Machine-learning estimates, not calculations

Calculations on Mg(0001) grown on ScRh3(100) with ML-predicted r2SCAN+rVV10 yield a work of separation of 3.65 J/m². Calculations on Fm-3m Al(111) on P4/nmm PbClF(001) with ML-predicted r2SCAN+rVV10 (remark: this method failed a lab check: work of separation) yield a work of separation of 0.29 J/m². Calculations on TiC(100) grown on OsAs2(101) with ML-predicted r2SCAN+rVV10 (remark: this method failed a lab check: work of separation) yield a work of separation of 2.86 J/m². With ML-predicted r2SCAN+rVV10, we obtain for cubic TaN(100) grown on NaCl(100) (remark: this method failed a lab check: work of separation) a work of separation of 0.35 J/m². With ML-predicted r2SCAN+rVV10, we obtain for Pa(110) grown on hexagonal Co(10-11) a work of separation of 5.1 J/m². Calculations on YH2(110) grown on PtTe2(0001) with ML-predicted r2SCAN+rVV10 yield a work of separation of 1.29 J/m². With ML-predicted r2SCAN+rVV10, we obtain for FeCo(110) grown on TaN(10-11) [P-6m2] a work of separation of 4.42 J/m². With ML-predicted r2SCAN+rVV10, we obtain for Au(111) grown on cubic CdSe(111)A (remark: this method failed a lab check: work of separation) a work of separation of 1.1 J/m².